Properties predicted by machine learning for known or invented materials

Calculations on Fe on Tl's site in TlFe2Se2 in I4/mmm (in the growth that favours it most) with ML-r2SCAN+rVV10 with HSE06 band edges (remark: further charges may be stable) yield a formation energy with Fermi level in mid gap of 1.43 eV.